C8H4K2O4 (P21/c), (010) surface, from the bulk band edges | ML-DFT-HSE06 | VBM depth below vacuum 5.78 eV
orthorhombic VCrO4(011) (Cmcm), from the bulk band edges | ML-r2SCAN+U | VBM depth below vacuum 7.52 eV
orthorhombic Cs6Ge3Te12S(101) (Ibam), from the bulk band edges | ML-DFT-r2SCAN | VBM depth below vacuum 4.41 eV
ZrO2 (P-43m), (100) surface, from the bulk band edges | ML-DFT-r2SCAN | VBM depth below vacuum 7.96 eV
triclinic Mn2XeF10(100) (P-1), from the bulk band edges | ML-DFT-HSE06 | VBM depth below vacuum 9.52 eV
monoclinic K4CrO5(001) (C2/c), from the bulk band edges | ML-DFT-HSE06 | VBM depth below vacuum 4.32 eV
orthorhombic LiGa4VO8(010) (Cmmm), from the bulk band edges | ML-DFT-HSE06 | VBM depth below vacuum 7.29 eV
tetragonal LaNbO4(101) (I41/a), from the bulk band edges | ML-DFT-HSE06 | VBM depth below vacuum 6.38 eV
orthorhombic Gd2SnO5(001) (Pnma), from the bulk band edges | ML-DFT-HSE06 | VBM depth below vacuum 6.53 eV
Ag2InAsSe4 (I-42m), (102) surface, from the bulk band edges | ML-r2SCAN+rVV10 | VBM depth below vacuum 5.24 eV
orthorhombic Zn2TeO5(101) (Pnma), from the bulk band edges | ML-DFT-HSE06 | VBM depth below vacuum 8.08 eV
Ag2BeSnS4 (I-42m), (102) surface, from the bulk band edges | ML-DFT-r2SCAN | VBM depth below vacuum 5.84 eV
monoclinic Ca2Mn3O8(31-1) (C2/m), from the bulk band edges | ML-DFT-HSE06 | VBM depth below vacuum 7.36 eV
triclinic Y2Te5O13(001) (P-1), from the bulk band edges | ML-r2SCAN+rVV10 | VBM depth below vacuum 5.49 eV
tetragonal Ge4SiO4Te2Se4(114) (I-4), from the bulk band edges | ML-DFT-HSE06 | VBM depth below vacuum 6.67 eV
cubic Ba2GaNbO6(311) (Fm-3m), from the bulk band edges | ML-DFT-HSE06 | VBM depth below vacuum 6.39 eV
ErAsO4 (I41/amd), (001) surface, from the bulk band edges | ML-DFT-r2SCAN (remark: 4f levels left out) | VBM depth below vacuum 8.08 eV
orthorhombic Ba3Sc2P4(100) (Pnnm), from the bulk band edges | ML-DFT-HSE06 | VBM depth below vacuum 3.37 eV
orthorhombic Be2HfO4(110) (C222), from the bulk band edges | ML-DFT-HSE06 | VBM depth below vacuum 7.70 eV
tetragonal Ba3Sc2O5Se(113) (P4/mmm), from the bulk band edges | ML-DFT-HSE06 | VBM depth below vacuum 3.34 eV
Sr2YFe2Co9O15 (P-1), (010) surface, from the bulk band edges | ML-r2SCAN+U | VBM depth below vacuum 4.41 eV
monoclinic CaFeP2O7(100) (P21/c), from the bulk band edges | ML-DFT-HSE06 | VBM depth below vacuum 4.91 eV
monoclinic Li2SiSe3(100) (P21/c), from the bulk band edges | ML-DFT-r2SCAN | VBM depth below vacuum 5.59 eV
Mg2SnSiAs4 (I-42m), (101) surface, from the bulk band edges | ML-DFT-HSE06 | VBM depth below vacuum 4.98 eV
trigonal Zn5Te4S(11-20) (P3m1), from the bulk band edges | ML-DFT-HSE06 | VBM depth below vacuum 5.32 eV
BaYCuO3 (Pbcm), (010) surface, from the bulk band edges | ML-DFT-HSE06 | VBM depth below vacuum 3.55 eV
monoclinic BaScAgSe3(001) (P21/m), from the bulk band edges | ML-DFT-HSE06 | VBM depth below vacuum 5.18 eV
tetragonal Li2MnSnSe4(101) (I-4), from the bulk band edges | ML-DFT-r2SCAN | VBM depth below vacuum 5.85 eV
Dy6NpO12 (R-3), (10-14) surface, from the bulk band edges | ML-DFT-r2SCAN (remark: 4f levels left out) | VBM depth below vacuum 5.47 eV
monoclinic BiSb7O12(001) (C2/m), from the bulk band edges | ML-r2SCAN+rVV10 | VBM depth below vacuum 5.55 eV
BiAsS (P213), (100) surface, from the bulk band edges | ML-DFT-r2SCAN | VBM depth below vacuum 4.68 eV
Ba3AlO4F (I4/mcm), (112) surface, from the bulk band edges | ML-DFT-HSE06 | VBM depth below vacuum 3.51 eV